Estimates, from a fitted model

For each compound: ML-estimated formation enthalpy [eV/atom]; ML-estimated melting point [K]; ML-estimated average volume per atom [Å³]
Pr4S3O4: -3.12 1902 18.99
BaCdIAs: -1.15 1244 33.6
rhombohedral Co13Ni2 (#166): -0.03 1684 11.09
HfO5: -1.85 1029 13.41
potassium tetrachloroborate (KBCl4): -1.58 444 26.4
Bi2Se2.17Te0.83: -0.25 946 29.9
Sn3Rh: -0.36 1136 21.5
ZrTi3S4O13: -2.32 1058 13.56